## monolayer phosphorene supported on 1T-TaS₂
ML-r2SCAN+rVV10 results
unrelaxed W_sep: 0.31 J/m^2

## monolayer BiOCl supported on NbN (100)
ML-r2SCAN+rVV10 results
unrelaxed W_sep: 0.79 J/m^2

## monolayer Bi₂Se₃ supported on Sc (0001)
ML-r2SCAN+rVV10 results
unrelaxed W_sep: 5.70 J/m^2

## monolayer BiOBr supported on Bi (011̄2)
ML-r2SCAN+rVV10 results
unrelaxed W_sep: 0.25 J/m^2

## monolayer Bi₂Se₃ supported on Cr (110)
ML-r2SCAN+rVV10 results
unrelaxed W_sep: 5.02 J/m^2

## monolayer BiOBr on CoSi2(111)
ML-r2SCAN+rVV10 results
unrelaxed W_sep: 0.28 J/m^2

## monolayer BiOBr supported on VSe₂
ML-r2SCAN+rVV10 results
unrelaxed W_sep: 0.24 J/m^2

## monolayer Bi2Te3 on Mg(10-10)
ML-r2SCAN+rVV10 results
unrelaxed W_sep: 0.75 J/m^2

## monolayer ZrNCl supported on Zn (0001)
ML-r2SCAN+rVV10 results
unrelaxed W_sep: 0.31 J/m^2

## monolayer MoS2 on RuO2(110)
ML-r2SCAN+rVV10 results
unrelaxed W_sep: 0.41 J/m^2

## monolayer HfSe₂ supported on Ru (101̄1)
ML-r2SCAN+rVV10 results
unrelaxed W_sep: 1.45 J/m^2

## monolayer PtTe₂ supported on In (101)
ML-r2SCAN+rVV10 results
unrelaxed W_sep: 0.57 J/m^2

## monolayer WSSe (Se side down) supported on Sn (101)
ML-r2SCAN+rVV10 results
unrelaxed W_sep: 0.36 J/m^2

## monolayer MoSi₂N₄ supported on TiC (100)
ML-r2SCAN+rVV10 results
unrelaxed W_sep: 0.39 J/m^2

## monolayer HfS₂ supported on Tl (101̄0)
ML-r2SCAN+rVV10 results
unrelaxed W_sep: 0.50 J/m^2

## monolayer α-In₂Se₃ (octahedral In down) supported on NiSi₂ (110)
ML-r2SCAN+rVV10 results
unrelaxed W_sep: 0.71 J/m^2

## monolayer MoSSe (Se side down) supported on Cu₃Au (111)
ML-r2SCAN+rVV10 results
unrelaxed W_sep: 0.75 J/m^2

## monolayer ZrNCl supported on Ru (112̄0)
ML-r2SCAN+rVV10 results
unrelaxed W_sep: 0.82 J/m^2

## monolayer SnS supported on In (001)
ML-r2SCAN+rVV10 results
unrelaxed W_sep: 0.47 J/m^2

## monolayer Bi₂Se₃ supported on Nb (110)
ML-r2SCAN+rVV10 results
unrelaxed W_sep: 5.31 J/m^2

## monolayer MoS2 on NiTe2
ML-r2SCAN+rVV10 results
unrelaxed W_sep: 0.30 J/m^2

## monolayer ZrSe₂ supported on Ti (0001)
ML-r2SCAN+rVV10 results
unrelaxed W_sep: 2.65 J/m^2

## monolayer Bi₂Se₃ supported on Co (0001)
ML-r2SCAN+rVV10 results
unrelaxed W_sep: 1.94 J/m^2

## monolayer ZrSe2 on TaSe2
ML-r2SCAN+rVV10 results
unrelaxed W_sep: 0.26 J/m^2

## monolayer GaSe supported on PtTe
ML-r2SCAN+rVV10 results
unrelaxed W_sep: 0.28 J/m^2

## monolayer MoS₂ supported on Ta (100)
ML-r2SCAN+rVV10 results
unrelaxed W_sep: 3.34 J/m^2

## monolayer MoSSe (S side down) supported on Ir (100)
ML-r2SCAN+rVV10 results
unrelaxed W_sep: 1.89 J/m^2

## monolayer MoTe₂ supported on VSe₂
ML-r2SCAN+rVV10 results
unrelaxed W_sep: 0.34 J/m^2

## monolayer InSe supported on Ru (101̄0)
ML-r2SCAN+rVV10 results
unrelaxed W_sep: 3.72 J/m^2

## monolayer PdSe₂ supported on Nb₂CS₂
ML-r2SCAN+rVV10 results
unrelaxed W_sep: 0.31 J/m^2

## monolayer WSi₂N₄ supported on Ti₃C₂Cl₂
ML-r2SCAN+rVV10 results
unrelaxed W_sep: 0.30 J/m^2

## monolayer arsenene supported on NiAl (110)
ML-r2SCAN+rVV10 results
unrelaxed W_sep: 1.11 J/m^2